Neural-network predictions

[ML-r2SCAN+rVV10] Sn (100) deposited on Cu (100) (remark: this method failed a lab check): interfacial work of separation = 2.1 J m-2
[ML-r2SCAN+rVV10] P2/c Lu2WO6(001) on Pm-3m NbO(100) (remark: this method failed a lab check): interfacial work of separation = 3.4 J m-2
[ML-r2SCAN+rVV10] SrPd5 (0001) deposited on Sr3SiO (010) (remark: this method failed a lab check): interfacial work of separation = 2.3 J m-2
[ML-r2SCAN+rVV10] Im-3m Li(111) on Pmn21 AgCd2GaS4(100) (remark: this method failed a lab check): interfacial work of separation = 1.9 J m-2
[ML-r2SCAN+rVV10] ZnGeP2 (110) deposited on CoSn (0001) (remark: this method failed a lab check): interfacial work of separation = 2.5 J m-2
[ML-r2SCAN+rVV10] Cmcm YSi(111) on Fd-3m Ge(110) (remark: this method failed a lab check): interfacial work of separation = 2.0 J m-2
[ML-r2SCAN+rVV10] P63mc ZnO(0001)B on R-3m Ba3P2O8(0001), fit 2 (remark: this method failed a lab check): interfacial work of separation = 1.1 J m-2
[ML-r2SCAN+rVV10] rhombohedral InSe (0001) deposited on BaAl2Te4 (100) (remark: this method failed a lab check): interfacial work of separation = 0.2 J m-2
[ML-r2SCAN+rVV10] F-43m AlSb(110) on F-43m YNiBi(100) (remark: this method failed a lab check): interfacial work of separation = 1.5 J m-2
[ML-r2SCAN+rVV10] LaGaO3 (100) deposited on hexagonal CdS (10-10) (remark: this method failed a lab check): interfacial work of separation = 0.8 J m-2
[ML-r2SCAN+rVV10] SnS (100) deposited on Fe3Al (100) (remark: this method failed a lab check): interfacial work of separation = 2.1 J m-2
[ML-r2SCAN+rVV10] C2/m Al2O3(100) on P-3m1 CaMg2As2(10-11), fit 2 (remark: this method failed a lab check): interfacial work of separation = 0.6 J m-2